WNi3 in Cm; ML-DFT (r2SCAN); plasma frequency ωp 3.34 eV